Surrogate-model predictions

We ran surrogate r2SCAN+rVV10 on hexagonal BN(0001) covered by body-centered tetragonal In(001) (remark: this method failed a lab check: work of separation) and found that its interface separation energy is 0.34 J m-2.
We ran surrogate r2SCAN+rVV10 on NaCl-type ThGe(100) covered by hexagonal PtSn(10-11) and found that its interface separation energy is 2.68 J m-2.
We ran surrogate r2SCAN+rVV10 on tetragonal Zr<sub>3</sub>GeO<sub>8</sub>(001) covered by cubic FeNi<sub>3</sub>(100) (remark: this method failed a lab check: work of separation) and found that its interface separation energy is 2.26 J m-2.
We ran surrogate r2SCAN+rVV10 on cubic GeTe(111) covered by γ′-Cu<sub>3</sub>Al(001) (remark: this method failed a lab check: work of separation) and found that its interface separation energy is 1.18 J m-2.